Estimates, from a fitted model

For each compound: ML-estimated fundamental band gap [eV]; ML-estimated heat of formation [eV/atom]; ML-estimated volume per atom [Å³/atom]
AlAs₀.₀₆Sb₀.₉₄: 1.6, -0.27, 28.5
Nd2AsH2Cl (P-3m1): 1.5, -1.46, 18.78
EuH₄Ge₆N₉O₂: 2.9, -0.63, 12.27
Mg₀.₃₈Zn₀.₆₂O (magnesium zinc oxide): 4.1, -2.29, 11.90
Dy₀.₁₇Tb₀.₈₃VO₄ (dysprosium terbium vanadium oxide): 3.5, -3.18, 13.60
Cd₀.₁₂TePb₀.₈₈: 0.35, -0.36, 33.0
Ge₆Cl₁₀O₇: 5.2, -1.43, 23.4
RbHg₂Br₅ (rubidium mercury bromide): 3.0, -0.94, 33.7